# Estimates from a network trained on simulations

compound  method  remark  barrier height for electrons going from the semiconductor to the insulator [eV]
amorphous Nd0.6Sc0.4O1.5 on GaP  ML-r2SCAN with hybrid band edges  a learned potential made the glass; this method failed a lab check; 4f levels left out  1.3
film of amorphous Ca₀.₇Al₀.₃O₀.₈₄N₀.₂₁ on 4H-SiC  ML-r2SCAN with hybrid band edges  a learned potential made the glass; this method failed a lab check  -0.3
film of amorphous Sb₀.₆Zr₀.₄O₂.₃ on 4H-SiC  ML-r2SCAN with hybrid band edges  a learned potential made the glass; this method failed a lab check  -0.5
film of amorphous AlGaO₃ on InAs  ML-r2SCAN with hybrid band edges  a learned potential made the glass; this method failed a lab check  2.2